glassy Se0.4Sb0.27Zn0.19As0.14 by ML-r2SCAN meta-GGA (remark: a learned potential made the glass) -> static relative permittivity 22.1